# ML estimates (not first-principles results)

InBi/ZnS (001) contact by ML-r2SCAN with HSE06 band edges (remark: this method failed a lab check) -> electron Schottky barrier 1.58 eV
LuMnO3 (P63cm) by ML-r2SCAN+U -> effective mass of holes 6.6 m_0
Hf3Th2CN8 (Cmcm) by ML-HSE06 -> estimated energy band gap 1.64 eV
rhombohedral CaTeB2O6(0001) surface (R-3) by ML-r2SCAN+U -> surface energy 0.58 J/m²
Pr2GeI2 (R-3m) by ML-HSE06+D3 -> ΔHf -1.40 eV per atom
amorphous As26Ge74 by ML-r2SCAN+rVV10 (remark: a learned potential made the glass) -> modulus of elasticity 63 GPa
rhombohedral HfLu4Ge3O14 (R-3m) by ML-HSE06 -> estimated energy band gap 5.36 eV
tetragonal RhNi4Sc5 (P4/mmm) by ML-r2SCAN -> ΔHf -0.59 eV per atom
GdAlO3 (P-62c) by ML-PBE0 -> high-frequency relative permittivity 3.71
tetragonal InPt7As2 (I4/mmm) by ML-r2SCAN -> intraband plasma frequency 4.18 eV
melt-quenched amorphous strontium silicon boron scandium oxide (Si/(Sr+Si+B+Sc) = 0.32, B/(Sr+Si+B+Sc) = 0.13, Sc/(Sr+Si+B+Sc) = 0.13) by an ML model of a learned potential -> density 3.57 g/cm^3
Remeika phase Sn13Ru4La3 by ML-r2SCAN -> K0 92 GPa
rhombohedral W3Y2Ba6O18 (R-3m), V_O defect by ML-r2SCAN+rVV10 with HSE06 band edges (remark: further charges may be stable) -> ε(1+/0) − Ev 3.96 eV
AgCSO3F3 in bilayer form by ML-r2SCAN+rVV10 (remark: this method failed a lab check) -> separation work 0.147 J/m²
tetragonal Sr2CuWO6 (strontium copper tungstate) (I4/m), (100) facet, from the bulk band edges by ML-HSE06 -> valence band maximum below the vacuum level 7.07 eV
monoclinic ZnGeNb2O8 (C2/c) by ML-r2SCAN+rVV10, averaged at 300 K -> ⟨mh*⟩ 2.85 m_0
triclinic Mn2Ti6O (P1) by ML-r2SCAN -> estimated energy band gap 0.00 eV
tetragonal GaHg2Mg5 (I4/mcm) by ML-r2SCAN -> estimated energy band gap 0.00 eV
Bi (0001) deposited on Ta3N5 (110) (pseudobrookite type) by ML-r2SCAN+rVV10 (remark: this method failed a lab check) -> work of interfacial separation per unit area 0.49 J/m²
cubic RbI (110)/trigonal BaMg2As2 (10-11) interface by ML-r2SCAN+rVV10 with HSE06 band edges -> valence band offset (RbI relative to BaMg2As2) -2.50 eV
triclinic Mg2KCs2H7 (P-1) by ML-r2SCAN -> effective mass of holes 1.89 m_0
Cu2Be6B2C5 (R-3c) by ML-r2SCAN -> estimated energy band gap 0.07 eV
ML HfSe2/WSi2 (110) interface by ML-r2SCAN+rVV10 -> unrelaxed W_sep 0.77 J/m²
triclinic Sn2ThGeO8 (P1) by ML-r2SCAN -> electron band mass 0.38 m_0